Approximate values from a learned model for real and hypothetical materials (not simulated directly)

* AlAs/Si0.625Ge0.375 on InP(001): ML-HSE06+SOC (remark: this method failed a lab check) CBM of Si0.625Ge0.375 relative to AlAs -0.49 eV
* In0.5625Ga0.4375As0.1875P0.8125/AlAs0.375Sb0.625 on In0.1875Al0.8125Sb(001): ML-HSE06+SOC (remark: this method failed a lab check) CBM of AlAs0.375Sb0.625 relative to In0.5625Ga0.4375As0.1875P0.8125 0.79 eV
* In0.25Ga0.75As0.125Sb0.875/InP on InP(110): ML-HSE06+SOC (remark: this method failed a lab check) CBM of InP relative to In0.25Ga0.75As0.125Sb0.875 -0.23 eV
* GaAs0.0625Sb0.9375/InAs0.125P0.875 on InP(001): ML-HSE06+SOC (remark: this method failed a lab check) CBM of InAs0.125P0.875 relative to GaAs0.0625Sb0.9375 -0.56 eV
* In0.875Ga0.125As0.4375P0.5625/In0.125Al0.125Ga0.75As heterostructure, pseudomorphic on GaAs(001): ML-HSE06+SOC (remark: this method failed a lab check) CBM of In0.125Al0.125Ga0.75As relative to In0.875Ga0.125As0.4375P0.5625 0.30 eV
* Hg0.25Mg0.75S/AlP heterostructure, pseudomorphic on InP(001): ML-HSE06+SOC (remark: this method failed a lab check) CBM of AlP relative to Hg0.25Mg0.75S 0.00 eV
* GaSb/In0.4375Al0.5625As heterostructure, pseudomorphic on GaAs0.25Sb0.75(001): ML-HSE06+SOC (remark: this method failed a lab check) CBM of In0.4375Al0.5625As relative to GaSb -0.30 eV
* Al0.625Ga0.375As0.9375Sb0.0625/Al0.75Ga0.25As0.875P0.125 heterostructure, pseudomorphic on InP(001): ML-HSE06+SOC (remark: this method failed a lab check) CBM of Al0.75Ga0.25As0.875P0.125 relative to Al0.625Ga0.375As0.9375Sb0.0625 -0.13 eV
* Al0.5625Ga0.4375As/In0.25Al0.75As heterostructure, pseudomorphic on InP(001): ML-HSE06+SOC (remark: this method failed a lab check) CBM of In0.25Al0.75As relative to Al0.5625Ga0.4375As 0.07 eV
* InAs/In0.625Ga0.375As on GaSb(001): ML-HSE06+SOC (remark: this method failed a lab check) CBM of In0.625Ga0.375As relative to InAs 0.03 eV
* Al0.5625Ga0.4375P/Sn heterostructure, pseudomorphic on InAs(001): ML-HSE06+SOC (remark: this method failed a lab check) CBM of Sn relative to Al0.5625Ga0.4375P 0.28 eV
* In0.8125Ga0.1875P/In0.625Ga0.375As0.4375Sb0.5625 heterostructure, pseudomorphic on GaSb(001): ML-HSE06+SOC (remark: this method failed a lab check) CBM of In0.625Ga0.375As0.4375Sb0.5625 relative to In0.8125Ga0.1875P -0.07 eV